Neural-network predictions for materials that may not exist (not calculations).

compound & space group & theory & direct absorption onset at α = 1 μm⁻¹ [eV] \\
\hline
RbCsS3 & P21/c & ML-r²SCAN shifted to the HSE06 gap & 3.04 \\